{"compound": "HfO2–Tl3Nb interface, with 2 interfacial O atoms per nm²", "method": "ML-DFT-r2SCAN", "remark": "a learned potential made the glass; this method failed a lab check", "effective work function (EWF) [eV]": 4.3}
{"compound": "TaSn2/diamond(001)", "method": "ML-DFT-r2SCAN", "interfacial energy [J m-2]": 4.3}
{"compound": "rubidium thorium fluoride (RbThF5)", "space_group": "C2/c", "method": "ML-DFT-r2SCAN", "effective mass of holes [m_e]": 10}
{"compound": "radium vanadium oxide (Ra3V4O13)", "space_group": "C2/c", "method": "ML-DFT-HSE06", "predicted band-gap energy [eV]": 4.8}
{"compound": "rhombohedral Ba2NF(10-14) deposited on orthorhombic BaMgF4(010)", "method": "ML-r2SCAN+rVV10 with HSE06 band edges", "valence band lineup (Ba2NF measured from BaMgF4) [eV]": 6.4}
{"compound": "Pm-3m ScRh3(110) on P4/nmm SrTiN2(001)", "method": "ML-r2SCAN+rVV10 with HSE06 band edges", "remark": "this method failed a lab check", "φBn [eV]": 0.3}
{"compound": "(210)-oriented Ni(BF4)F surface", "space_group": "Pnma", "method": "ML-r2SCAN+U", "ionization potential (IP) [eV]": 9.0}
{"compound": "rubidium molybdenum chloride (Rb2MoCl6)", "space_group": "I4/mmm", "method": "ML-r2SCAN+U+rVV10", "formation energy per atom [eV per atom]": -1.7}
{"compound": "Ga6GeTe10", "space_group": "C2/c", "method": "ML-r2SCAN+rVV10", "bulk modulus [GPa]": 24}
{"compound": "amorphous SiO2/HfO2 with a mixed-oxide dipole layer (75% Al, 25% Tc)", "method": "ML-DFT-r2SCAN", "remark": "a learned potential made the glass; this method failed a lab check; the HfO2 is largely crystalline", "threshold voltage shift [V]": 0.04}
{"compound": "CsNa2Be6(BO3)5", "space_group": "C2", "method": "ML-DFT-r2SCAN", "ion-clamped dielectric constant (r²SCAN)": 2.4}
{"compound": "ZnSe–Zn0.25Cd0.625Mg0.125S heterointerface on a (001) GaAs substrate", "method": "ML-HSE06 with spin–orbit coupling", "remark": "this method failed a lab check", "conduction band lineup (Zn0.25Cd0.625Mg0.125S measured from ZnSe) [eV]": -0.5}
{"compound": "cubic ZrO2(111) deposited on tetragonal CuGaS2(101)", "method": "ML-r2SCAN+rVV10 with HSE06 band edges", "valence band lineup (ZrO2 measured from CuGaS2) [eV]": -2.7}
{"compound": "strontium zinc germanide (SrZnGe2)", "space_group": "Cmcm", "method": "ML-r2SCAN+rVV10", "predicted band-gap energy [eV]": 0.0}
{"compound": "Na2LaSi2BiO10", "space_group": "P-1", "system": "K on Na's site, in the growth that favours it most", "method": "ML-r2SCAN with HSE06 band edges", "remark": "further charges may be stable", "defect formation energy with EF halfway between the VBM and CBM [eV]": 0.2}
{"compound": "KNbO3–BaZrO3 heterointerface on a (001) PbZrO3 substrate", "method": "an ML model of a dielectric-dependent hybrid with spin–orbit coupling", "remark": "this method failed a lab check", "conduction band lineup (BaZrO3 measured from KNbO3) [eV]": 2.0}